compound, space group, theory, result
Rb2ScSbSe4, #166, "ML-r2SCAN, quasi-harmonic to first order", mean linear thermal expansion coefficient at 300 K from r2SCAN 22 ×10⁻⁶ K⁻¹
CaAmCr3W2O7, #63, "ML-r2SCAN, quasi-harmonic to first order", mean linear thermal expansion coefficient at 300 K from r2SCAN 8 ×10⁻⁶ K⁻¹
Fe5Ga6, #71, "ML-r2SCAN, quasi-harmonic to first order", mean linear thermal expansion coefficient at 300 K from r2SCAN 15 ×10⁻⁶ K⁻¹
Ca2MgMoO6, P21/c, "ML-r2SCAN, quasi-harmonic to first order", mean linear thermal expansion coefficient at 300 K from r2SCAN 10 ×10⁻⁶ K⁻¹
Zr13Co3, #123, "ML-r2SCAN, quasi-harmonic to first order", mean linear thermal expansion coefficient at 300 K from r2SCAN 8 ×10⁻⁶ K⁻¹
Gd4Mo3O12, #2, ML-r²SCAN, average linear thermal expansivity at T = 300 K 7 ×10⁻⁶ K⁻¹
Pd2Ti, #189, "ML-r2SCAN, quasi-harmonic to first order", mean linear thermal expansion coefficient at 300 K from r2SCAN 13 ×10⁻⁶ K⁻¹
Mn3Co20Ge6, #225, "ML-r2SCAN, quasi-harmonic to first order", mean linear thermal expansion coefficient at 300 K from r2SCAN 13 ×10⁻⁶ K⁻¹
RuWO6, #83, "ML-r2SCAN+rVV10, quasi-harmonic to first order", mean linear thermal expansion coefficient at 300 K from r2SCAN 14 ×10⁻⁶ K⁻¹
La2BiN, #129, "ML-r2SCAN, quasi-harmonic to first order", mean linear thermal expansion coefficient at 300 K from r2SCAN 10 ×10⁻⁶ K⁻¹
MgGeF6, R-3, "ML-r2SCAN, quasi-harmonic to first order", mean linear thermal expansion coefficient at 300 K from r2SCAN 23 ×10⁻⁶ K⁻¹
Be2SiGeAs2P2, I-4, "ML-r2SCAN, quasi-harmonic to first order", mean linear thermal expansion coefficient at 300 K from r2SCAN 5 ×10⁻⁶ K⁻¹
Co3NiHf8, I-42d, ML-r²SCAN, average linear thermal expansivity at T = 300 K 8 ×10⁻⁶ K⁻¹
Na3SbO, #2, ML-r²SCAN, average linear thermal expansivity at T = 300 K 30 ×10⁻⁶ K⁻¹
Cu9Sn3Mo2W6, #44, ML-r²SCAN, average linear thermal expansivity at T = 300 K 9 ×10⁻⁶ K⁻¹
Sc4N, #147, "ML-r2SCAN, quasi-harmonic to first order", mean linear thermal expansion coefficient at 300 K from r2SCAN 9 ×10⁻⁶ K⁻¹
MgAl2S4, #82, "ML-r2SCAN+rVV10, quasi-harmonic to first order", mean linear thermal expansion coefficient at 300 K from r2SCAN 6 ×10⁻⁶ K⁻¹
TaSi, Cmcm, "ML-r2SCAN, quasi-harmonic to first order", mean linear thermal expansion coefficient at 300 K from r2SCAN 7 ×10⁻⁶ K⁻¹
SrV2O6, #62, ML-r²SCAN, average linear thermal expansivity at T = 300 K 12 ×10⁻⁶ K⁻¹
Pb2HfO6, #58, "ML-r2SCAN, quasi-harmonic to first order", mean linear thermal expansion coefficient at 300 K from r2SCAN 4 ×10⁻⁶ K⁻¹
InSBr, #59, "ML-r2SCAN+rVV10, quasi-harmonic to first order", mean linear thermal expansion coefficient at 300 K from r2SCAN 18 ×10⁻⁶ K⁻¹
AcNbO4, #15, "ML-r2SCAN, quasi-harmonic to first order", mean linear thermal expansion coefficient at 300 K from r2SCAN 11 ×10⁻⁶ K⁻¹
AgH2C3N2, #2, "ML-r2SCAN+rVV10, quasi-harmonic to first order", mean linear thermal expansion coefficient at 300 K from r2SCAN 19 ×10⁻⁶ K⁻¹
SrTa2MnBeO8, #136, ML-r2SCAN+U, average linear thermal expansivity at T = 300 K 8 ×10⁻⁶ K⁻¹